Surrogate-model predictions

| compound | case | functional | pair binding energy for Fermi energy at mid-gap (positive means attraction) [eV] |
|---|---|---|---|
| monoclinic hafnium dioxide | silicon–oxygen complex (Si$_{\mathrm{Hf}}$–O$_{\mathrm{Hf}}$) | ML-predicted HSE06 hybrid DFT | 0.97 |